Note: every value here is a machine-learned estimate of the named method's result; none was calculated or measured. Some random noise has been added.

In this work, the binding energy of the complex for neutral pair from neutral constituents (positive = bound) for Mg on Si's site next to interstitial Li in 3C-SiC (F-43m) at the estimated HSE06 level is about 2.39 eV.
Estimated HSE06 predicts the pair binding energy for neutral pair from neutral constituents (isolated defects minus complex) for the Nb–Fe complex (Nb(i)–Fe(i)) in wurtzite AlN (P6_3mc) to be about 1.26 eV.
With the estimated HSE06 functional, the binding energy (positive if they attract) (between neutral defects) for the ruthenium-vacancy pair (Ru_i–V_O) in bromellite (BeO) works out to 3.8 eV.
System: a Re–S defect pair (Re_Si–S_i) in beta-Si3N4; functional: estimated HSE06; binding energy (positive if they attract) (between neutral defects): 2.73 eV.
We report the estimated HSE06 E_bind (isolated defects minus complex) for neutral pair from neutral constituents for an interstitial iron atom complexed with an interstitial sodium atom (Feᵢ–Naᵢ) in c-BN as 3.2 eV.
Checked the estimated HSE06 pair stabilization energy (energy saved by combining two neutral defects into a neutral complex) for a vacancy left by a missing W atom in single-layer WSe2 after capturing the Al adatom and got 4.2 eV.
What does estimated HSE06 give for the association energy for neutral pair from neutral constituents (positive = bound) of interstitial Zn next to interstitial Zn in CuAu-I ordered InGaAs2 (P-4m2, an ordered alloy)? 0.56 eV.
This section concerns the Mn–Zn complex (Mn_i–Zn_Ce) in fluorite CeO2, whose pair binding energy for neutral pair from neutral constituents (energy cost of separating the pair) in estimated HSE06 is 4.6 eV.
For a vacancy left by a missing W atom next to one Fe atom in place of a host W atom in single-layer WSe2, we find the estimated HSE06 pair dissociation energy (energy needed to split the neutral pair into isolated neutral defects) to be 0.5 eV.
The table lists the estimated HSE06 binding energy (positive if they attract) (between neutral defects) for the Zn_i-As_Mg associate in MgO as 4.9 eV.
For the (Zn_Zr + C_Zr) complex in hafnium zirconium oxide HfZrO4 (Pc, ordered alloy phase), estimated HSE06 gives the association energy (positive = bound) for neutral pair from neutral constituents as 0.3 eV.
Note on the La_Be–W_i complex in wurtzite beryllium oxide (P63mc): E_b (> 0 is attractive) for neutral defects with estimated HSE06 is -0.3 eV.
Estimated HSE06 puts the pair binding energy (positive if bound) for neutral defects for Se on C's site next to interstitial Sc in C (Fd-3m) at about 1.85 eV.
If you need the binding energy of the complex (positive if bound) for neutral pair from neutral constituents for the (Si(O)–Cr(i)) defect complex in cubic scandium oxide (Ia-3, cubic), estimated HSE06 gives 3.7 eV.
In this work, the E_bind (positive means attraction) for neutral defects for As on Ge's site next to interstitial Cl in rutile GeO2 (P42/mnm) at the estimated HSE06 level is about 2.03 eV.
Here the Eb (neutral pair from neutral constituents, positive if bound) for the Cuᵢ–La_{In} center in bixbyite In₂O₃ is given by estimated HSE06 as 0.4 eV.
